| Formula | Symmetry | System | Functional | E$_{surf}$ [J m⁻²] |
|---|---|---|---|---|
| Ba2InGa | P4/mmm | (210) surface | ML-r2SCAN | 0.5 |
| Rh3Ge | P63/mmc | (10-10) surface | ML-r2SCAN | 1.7 |
| LTT Nd$_2$NiO$_4$(1 1 0) | - | - | ML-r2SCAN+U | 1.2 |
| La$_5$SbS$_4$(0 1 1) | #71 | - | ML-r2SCAN | 0.8 |
| TiOTe(4 0 1) | #198 | - | ML-r2SCAN+rVV10 | 0.5 |
| Nb7Rh6 | R-3m | (10-10) surface | ML-r2SCAN | 2.5 |
| YPd$_4$Fe$_2$(1 1 0) | #65 | - | ML-PBEsol | 1.8 |
| SnLaCuS$_3$(0 1 2) | #62 | - | ML-r2SCAN | 0.4 |